Calculated results with some random noise added

Compound & Space group & Case & Method & Remark & Result \\
\hline
fluorite calcium fluoride & - & $\mathrm{Y_{Ca}}$-$\mathrm{La_{Ca}}$ & approximate HSE06 hybrid DFT & the host may rearrange around La_Ca–Y_Ca(0) & transition level above valence band (+1/0) 7.45 eV \\
low quartz (silica) & - & $\mathrm{Ge_{Si}}$-$\mathrm{C_{O}}$ & approximate HSE06 hybrid DFT & C_O–Ge_Si(+3) can rearrange into a lower defect; C_O–Ge_Si(+3) has rearranged away from the named sites; C_O–Ge_Si(+3) may not be converged; C_O–Ge_Si(+2) has rearranged away from the named sites; C_O–Ge_Si can rearrange into a lower defect; the host may rearrange around C_O–Ge_Si(+3) & transition level above valence band (+3/+2) 0.28 eV \\
β-gallium oxide & C2/m & $\mathrm{O_{i}}$-$\mathrm{In_{Ga}}$ & approximate HSE06 hybrid DFT & the host may rearrange around In_Ga–O_i(+2) & binding energy (positive if they attract) (Fermi level at the host's own trapped hole's level) 0.71 eV \\
monoclinic HfO2 & P21/c & Al on Hf's site next to N on O's site & approximate HSE06 hybrid DFT & - & binding energy (positive if they attract) (Al_Hf(-1) + N_O(-1) → Al_Hf–N_O(-2)) -0.3 eV \\
silicon (Si) & - & $\mathrm{N_{i}}$-$\mathrm{Se_{Si}}$ & approximate HSE06 hybrid DFT & - & binding energy (positive if they attract) (Fermi level at the valence band's top) 1.15 eV \\
h-boron nitride & - & $\mathrm{V_{B}}$-$\mathrm{Mg_{B}}$ & approximate HSE06 hybrid DFT & Mg_B–v_B(+1) can rearrange into a lower defect; Mg_B–v_B(0) can rearrange into a lower defect; Mg_B–v_B(0) has rearranged away from the named sites; Mg_B–v_B can rearrange into a lower defect & transition level above valence band (+1/0) 0.56 eV \\
GeO2 & P3121 & C migration by the interstitial mechanism, α-quartz, charge +4 & approximate r2SCAN meta-GGA & r2SCAN's barrier changed by +0.40 eV from the smaller supercell to the larger, so it may not be converged in the cell's size; In r2SCAN a form with the displaced host atom further from the guest, or the host further rearranged, lies up to 0.3 eV below the lowest compact form & migration barrier (in all three dimensions) 1.5 eV \\
zinc-blende InP & F-43m & Sn on In's site next to a vacancy of In & approximate HSE06 hybrid DFT & Sn_In–v_In can rearrange into a lower defect; v_In can rearrange into a lower defect & binding energy (positive if they attract) (Sn_In(+1) + v_In(-2) → Sn_In–v_In(-1)) 0.47 eV \\
4H-silicon carbide & - & $\mathrm{Si_{C}}$-$\mathrm{N_{C}}$ & approximate HSE06 hybrid DFT & - & binding energy (positive if they attract) (N_C(+1) + Si_C(0) → N_C–Si_C(+1)) 0.03 eV \\
monoclinic zirconia & - & $\mathrm{V_{O}}$-$\mathrm{Cl_{O}}$ & approximate HSE06 hybrid DFT & - & binding energy (positive if they attract) (Cl_O(+1) + v_O(0) → Cl_O–v_O(+1)) 0.49 eV \\
bixbyite indium oxide & - & $\mathrm{Mg_{In}}$-$\mathrm{Hf_{In}}$ & approximate HSE06 hybrid DFT & - & transition level above valence band (+1/0) 0.1 eV \\
Si2N2O & Cmc21 & F on O's site next to a vacancy of Si & approximate HSE06 hybrid DFT & v_Si(-3) may not be converged; v_Si can rearrange into a lower defect & binding energy (positive if they attract) (F_O(+1) + v_Si(-3) → F_O–v_Si(-2)) 4.92 eV \\
tetragonal hafnium silicate (HfSiO$_{4}$) & I4$_{1}$/amd & $\mathrm{P_{Si}}$-$\mathrm{Al_{Si}}$ & approximate HSE06 hybrid DFT & - & binding energy (positive if they attract) (Al_Si(-1) + P_Si(+1) → Al_Si–P_Si(0)) 0.41 eV \\
gallium nitride (GaN) & - & $\mathrm{Fe_{Ga}}$-$\mathrm{As_{N}}$ & approximate HSE06 hybrid DFT & - & transition level below conduction band (+2/+1) 3.05 eV \\
tungstenite (tungsten disulfide) & P6$_{3}$/mmc & $\mathrm{Cl_{S}}$-$\mathrm{Cl_{S}}$ & approximate HSE06 hybrid DFT & Cl_S–Cl_S(+2) has its parts in two layers & transition level above valence band (+2/+1) 0.69 eV \\
corundum (alumina) & - & $\mathrm{Si_{Al}}$-$\mathrm{Ca_{Al}}$ & approximate HSE06 hybrid DFT & - & transition level below conduction band (+1/0) 7.36 eV \\
aluminum nitride (AlN) & - & $\mathrm{Si_{Al}}$-$\mathrm{B_{Al}}$ & approximate HSE06 hybrid DFT & - & binding energy (positive if they attract) (between neutral defects) 0.55 eV \\
C & Fd-3m & Ga migration by the vacancy mechanism, diamond-cubic, on C's site, paired with a vacancy of C, charge -2, unpaired electrons: 1 & approximate HSE06 hybrid DFT & r2SCAN's barrier changed by -0.39 eV from the smaller supercell to the larger, so it may not be converged in the cell's size & migration barrier (in all three dimensions) 8.12 eV \\
GaAs & F-43m & N migration by the vacancy mechanism, zinc-blende, on As's site, paired with a vacancy of As, charge +1 & approximate HSE06 hybrid DFT & - & migration barrier (in all three dimensions) 2.68 eV \\
InGaZnO4 & P2/m & Mg on Zn's site next to interstitial O, an ordered alloy & approximate HSE06 hybrid DFT & - & binding energy (positive if they attract) (between neutral defects) 0.07 eV \\
rhombohedral lanthanum aluminate & R$\bar{3}$c & $\mathrm{V_{Al}}$-$\mathrm{N_{O}}$ & approximate HSE06 hybrid DFT & - & binding energy (positive if they attract) (N_O(-1) + v_Al(-3) → N_O–v_Al(-4)) -0.88 eV \\
cubic boron arsenide (BAs) & F$\bar{4}$3m & Ru interstitial migration, zinc-blende, q=0, unpaired electrons: 2 & approximate r2SCAN meta-GGA & - & migration barrier (in all three dimensions) 2.25 eV \\
rutile titanium dioxide & P4$_{2}$/mnm & $\mathrm{Ga_{Ti}}$-$\mathrm{Al_{Ti}}$ & approximate HSE06 hybrid DFT & sensitive to the host's soft mode; the host may rearrange around Al_Ti–Ga_Ti(+1) & binding energy (positive if they attract) (Al_Ti(+1) + Ga_Ti(0) → Al_Ti–Ga_Ti(+1)) 0.61 eV \\
cubic scandium oxide & Ia$\bar{3}$ & $\mathrm{V_{Sc}}$-$\mathrm{N_{O}}$ & approximate HSE06 hybrid DFT & - & transition level above valence band (-3/-4) 3.98 eV \\
monoclinic ordered Hf$_{0.5}$Zr$_{0.5}$O$_{2}$ & Pc & $\mathrm{Ta_{Hf}}$-$\mathrm{Mg_{Hf}}$, an ordered alloy & approximate HSE06 hybrid DFT & - & binding energy (positive if they attract) (Mg_Hf(-1) + Ta_Hf(+1) → Mg_Hf–Ta_Hf(0)) 0.2 eV \\
WSe2 & P63/mmc & Br migration by the interstitial mechanism, bulk 2H, charge -1 & approximate r2SCAN meta-GGA & r2SCAN's barrier changed by -0.36 eV from the smaller supercell to the larger, so it may not be converged in the cell's size & migration barrier (within the (0 0 1) plane) 1.34 eV \\
tetragonal tin monoxide & - & $\mathrm{V_{O}}$-$\mathrm{K_{Sn}}$ & approximate HSE06 hybrid DFT & at or just beyond a band edge in HSE06 & transition level above valence band (+1/-1) 0.42 eV \\
Ni & Fm-3m & Co migration by the vacancy mechanism, fcc, on Ni's site, paired with a vacancy of Ni & approximate r2SCAN meta-GGA & - & migration barrier (in all three dimensions) 1.19 eV \\
zinc oxide (ZnO) & - & $\mathrm{Mg_{Zn}}$-$\mathrm{Li_{Zn}}$ & approximate HSE06 hybrid DFT & - & transition level above valence band (0/-1) 0.36 eV \\
hexagonal lanthanum oxide & P$\bar{3}$m1 & $\mathrm{V_{O}}$-$\mathrm{Al_{La}}$ & approximate HSE06 hybrid DFT & a level of v_O(-1) may be missing & binding energy (positive if they attract) (Al_La(-1) + v_O(-1) → Al_La–v_O(-2)) 0.7 eV \\
zinc-blende AlAs & F-43m & Si on Al's site next to a vacancy of Al & approximate HSE06 hybrid DFT & Si_Al–v_Al can rearrange into a lower defect & transition level above valence band (+1/0) 0.26 eV \\
cadmium telluride (CdTe) & - & P interstitial migration, q=+1 & approximate HSE06 hybrid DFT & At the highest saddle the closed shell isn't the lowest electronic state & migration barrier (in all three dimensions) 0.94 eV \\